Surrogate-model predictions

Crystal & Space group & Case & Functional & Remark & Result \\
\hline
antiferrodistortive SrTiO3 & - & first-neighbour pair formed by the Zr_Sr substitutional defect and one Zn atom in place of a host Sr atom & estimated HSE06 & shallow levels aren't counted & ε(+2/-1) above the valence band maximum 3.28 eV \\
wurtzite BeO & - & Ca on the Be sublattice next to a vacancy left by a missing Be atom & ML-estimated HSE06 & - & binding energy (positive if they attract) (Ca_Be(0) + v_Be(-1) → Ca_Be–v_Be(-1)) 1.2 eV \\
polar orthorhombic HfO2 & - & Se replacing an O atom beside Li in place of one Hf atom & estimated HSE06 & - & binding energy (positive if they attract) (Li_Hf(-1) + Se_O(+2) → Li_Hf–Se_O(+1)) 4.2 eV \\
m-ZrO2 & - & nearest-neighbour pair of interstitial O and the Fe_Zr substitutional defect & ML-predicted HSE06 & shallow levels aren't counted & 0/-1 thermodynamic level (from VBM) 1.51 eV \\
HfZrO4 & Pc & single Ag atom replacing Hf adjacent to Si at a site normally held by Zr, an ordered alloy & estimated HSE06 & - & binding energy of the -3 complex 0.72 eV \\
bulk 2H-WS2 & - & interstitial Na beside an extra, interstitial Cr atom & surrogate HSE06 & - & charge-conserving binding energy for Cr_i(0) + Na_i(+1) → Cr_i–Na_i(+1) 0.2 eV \\
SiC & F-43m & H hopping via vacancies, 3C, on Si's site, paired with a vacancy of Si, charge -1 & ML-estimated r2SCAN & - & migration barrier 4.24 eV \\
silicon & - & nearest-neighbour configuration of the Li_i defect and a single Pd atom replacing Si & ML-HSE06 & shallow levels aren't counted & transition level above valence band (0/-1) 0.92 eV \\